* orthorhombic GeS(001)/tetragonal TeO$_2$(101) stack: ML-r²SCAN+rVV10 with HSE06 band edges valence band offset E$_v$(GeS) − E$_v$(TeO$_2$) 2.18 eV
* HfPd3 on β-Ga2O3(001): ML-r2SCAN interfacial energy per unit area (γ$_{int}$) 0.74 J/m²
* TlSrVO5 [P21/m]: ML-HSE06 predicted energy gap 3.37 eV
* monolayer Bi2Te3 on Tl(10-10): ML-r²SCAN+rVV10 with HSE06 band edges (remark: this method failed a lab check) electron injection barrier -0.81 eV